# Predictions of a model fitted to DFT for known or invented materials (not calculations)

With ML-r2SCAN, we obtain for the ScZrFeCo (111) surface [P4mm] a work function of 3.64 eV.
Calculations on the Ca₆Al₃Si₈N₁₈ (101) surface [P1] with ML-r²SCAN+rVV10 yield a surface formation energy of 1.84 J m⁻².
Calculations on the Mg₆AsP₅ (031) surface [C222] with ML-r²SCAN+rVV10 yield a surface formation energy of 0.85 J m⁻².
Calculations on the ThNi₄P₂ (211) surface [P4₂/mnm] with ML-RPBE yield an adsorption energy of atomic nitrogen at the GGA-RPBE level of -0.52 eV.
Calculations on amorphous As47Ge12Te41 with an ML model of a learned potential yield a mass per unit volume of 5.11 g/cm³.
Calculations on a dilute Mn impurity in elemental tin (Sn) [Fd3̄m] with ML-r2SCAN yield a solution enthalpy referenced to the pure solute element of 1.18 eV.
With ML-r²SCAN+rVV10, without spin-orbit coupling, averaged at 300 K, over all directions, we obtain for CsAg₂VO₄ [I4/mcm] a ⟨m_h*⟩ of 1.79 m₀.
With ML-r2SCAN, we obtain for LiMg₂B₂PSe₄ [P2₁] an ε_∞ (r2SCAN) of 4.87.
With ML-r²SCAN+U, we obtain for MnTaVO6 [P42nm] a m_e* of 3.1 m₀.
With ML-r2SCAN, we obtain for Li6Zn6V5AsO24 [P1] a bulk modulus K of 71 GPa.
Calculations on Au incorporated on the O sublattice in Sc₃BO₆ [Cmc2₁] with ML-r²SCAN with HSE06 band edges (remark: further charges may be stable) yield a (0/+) defect level above the top of the valence band of 3.22 eV.
With an ML model of a dielectric-dependent hybrid + spin-orbit coupling, we obtain for SrHf0.25Ge0.75O3/Sr0.5Ca0.5ZrO3 on GdScO3(001) (remark: this method failed a lab check) a valence band lineup (SrHf₀.₂₅Ge₀.₇₅O₃ measured from Sr₀.₅Ca₀.₅ZrO₃) of 0.49 eV.
With ML-r2SCAN, we obtain for GeBi₆Te₅S₆ [R3m] (remark: without LO-TO splitting) a highest phonon wavenumber at q = 0 (without LO–TO splitting) of 277 cm^-1.
Calculations on amorphous Si62Ba29Mg9 oxynitride with 45% N with ML-r2SCAN (remark: a learned potential made the glass) yield a low-frequency dielectric constant of 10.6.
With ML-r²SCAN+rVV10, we obtain for amorphous Si79La19Y2 oxide (remark: a learned potential made the glass) an E of 66 GPa.
Calculations on the (114) surface of TiNi3 [Immm] with ML-r2SCAN yield a surface formation energy of 2.51 J m⁻².
Calculations on the Sc₇NbB₁₆ (112̄1) surface [P6/mmm] with ML-r2SCAN yield a work function of 3.82 eV.
With ML-r2SCAN, we obtain for SiO₂/HfO₂ (amorphous, oxide dipole layer with Ba/Sn = 75/25) (remark: a learned potential made the glass; this method failed a lab check; the HfO2 is largely crystalline) a threshold voltage shift ΔV_th of -1.099 V.
With ML-r²SCAN+rVV10, we obtain for amorphous Hf72Cu13Fe8Ge7 oxide (remark: a learned potential made the glass) an E of 132 GPa.
Calculations on Zn₀.₅₈Mg₀.₄₂Ox glass with ML-r2SCAN (remark: a learned potential made the glass) yield a low-frequency dielectric constant of 10.9.
With ML-r²SCAN+rVV10, we obtain for a bilayer of NbNi₂Te₂ (remark: this method failed a lab check) a work of separation W_sep of 0.376 J m⁻².
With ML-r²SCAN+rVV10, we obtain for MoSi₂(110)/α-In₂Se₃ monolayer (tetrahedral In down) a work of adhesion W_adh for rigid separation of 1.41 J m⁻².
Calculations on a film of cubic Rb₂O(111) on orthorhombic Sr₂Ge(010) with ML-r²SCAN+rVV10 with HSE06 band edges yield a valence band lineup (Rb₂O measured from Sr₂Ge) of -1.21 eV.
Calculations on the W host with Cr solute at T = 500 K with ML-r2SCAN yield a grain-boundary segregation free energy ΔG_seg of -0.65 eV.
With ML-HSE06, we obtain for the CuGeF₄ (101̄) surface [P1̄] (from the bulk band edges) an E_vac − E_VBM of 7.45 eV.
Calculations on interstitial Ta in Ca5Bi3F [I4/mcm] (in the growth that favours it most) with ML-r²SCAN+rVV10 with HSE06 band edges (remark: further charges may be stable) yield a formation energy (E_F = E_g/2) of 3.54 eV.
With ML-HSE06, we obtain for Ge₀.₆₄Al₀.₂₂Sc₀.₁₄O₁.₈₂ glass (remark: a learned potential made the glass) a predicted bandgap with tail states of 4.79 eV.
With ML-r2SCAN, we obtain for a dilute Ru impurity in platinum (Pt) [I4₁/amd] a solution enthalpy referenced to the pure solute element of 0.03 eV.
Calculations on Ba₆BiSb₂P [P2₁/c] with ML-r²SCAN+rVV10 yield a m_e* of 0.28 m₀.
Calculations on an YNi contact to SiGe(001) with ML-r²SCAN with HSE06 band edges (remark: this method failed a lab check) yield an electron barrier height of 0.40 eV.
With ML-r2SCAN, we obtain for a (311)-oriented surface of tristrontium phosphate (Sr₃(PO₄)₂) [F4̄3m] (from the bulk band edges) an E_vac − E_VBM of 6.13 eV.
Calculations on Na6Zn3Te2S4 [P21] with ML-r2SCAN yield an ε_∞ (r2SCAN) of 4.67.